compound & symmetry & system & method & remark & result \\
\hline
ordered Cd0.75Zn0.25S & I-42m & - & ML-r2SCAN & - & direction-averaged phonon thermal conductivity of the isotopically pure crystal at 300 K from the Boltzmann transport equation with r2SCAN 9.5 W/m-K \\
non-crystalline Zr0.48Y0.24Lu0.22Si0.06O1.77 & - & - & ML-r2SCAN & a learned potential made the glass & total dielectric constant (electronic + ionic) 19.3 \\
Br5SrCu4 & P4/mmm & - & ML-r2SCAN & - & predicted E_gap 0.00 eV \\
distrontium diborate & Immm & - & ML-HSE06 & - & predicted E_gap 5.27 eV \\
GeAsTe & Pnna & - & ML-r2SCAN & - & electronic dielectric permittivity εel (r2SCAN meta-GGA) 10.2 \\
Rb3DyV2O8 & P-3m1 & - & ML-r2SCAN & - & hole effective mass 4.7 m_e \\
KSi3Se6 & P-31m & - & ML-r²SCAN+rVV10 & - & formation energy from the elements -0.65 eV per atom \\
elemental chromium & Im-3m & isolated Ti solute atom & ML-r2SCAN & - & solution energy relative to the elemental solute 0.39 eV \\
ZnScMnO4 & Pnma & - & ML-r²SCAN+U & - & hole effective mass 3.00 m_e \\
ZrTaZn2Pt6 & Cm & - & ML-r2SCAN & - & modulus of rigidity (G) 77 GPa \\
Np3Al2Cu3S12 & Cm & - & ML-r2SCAN & - & formation energy from the elements -1.24 eV per atom \\
Ca3SiTe & Pnma & interstitial calcium & ML-HSE06 & further charges may be stable & (+/0) charge transition level above the VBM 0.87 eV \\
Li2Ti12O25 & P1 & - & ML-HSE06 & - & ion-clamped dielectric constant 4.58 \\
Hg2MoO4 & P21/c & Zr on Mo's site & ML-HSE06 & further charges may be stable & (0/-) charge transition level above the VBM 0.89 eV \\
Mg6Mn2Zn3C11N22 & P2_1 & - & ML-HSE06 & - & predicted E_gap 4.03 eV \\
amorphous Si6S94 & - & - & ML-r²SCAN+rVV10 & a learned potential made the glass & ΔE_form -0.07 eV per atom \\
Er3Mg3AgRh2 & I-4 & - & ML-r2SCAN & - & modulus of rigidity (G) 25.0 GPa \\
Ag2HgSiTe4 & I-4 & - & ML-r²SCAN+rVV10 & - & modulus of rigidity (G) 13.8 GPa \\
Ca12Mg25Ag12 & Pcca & - & ML-r2SCAN & - & formation energy from the elements -0.18 eV per atom \\
interface of PbSn0.25Zr0.75O3 with BiAlO3, strained to Ba0.5Pb0.5TiO3 (001) & - & - & an ML model of a dielectric-dependent hybrid with spin–orbit coupling & this method failed a lab check & ΔEc (second layer relative to the first layer) -0.59 eV \\
amorphous P65B21Mg9Y5 oxide & - & - & ML-r2SCAN & a learned potential made the glass & total dielectric constant (electronic + ionic) 5.00 \\
NiB(010) [Cmcm] on a Ge3N4(10-10) [P31c] substrate & - & - & ML-r²SCAN+rVV10 & this method failed a lab check & work of separation per unit area 1.95 J/m² \\
Mn2AgAu9 & P4/mmm & - & ML-r2SCAN & - & ωp 5.93 eV \\
ScCuZn2Te3Se & R3m & carriers: electrons & ML-HSE06 with spin-orbit coupling where it matters, over all directions & - & electron band mass 0.83 m_e \\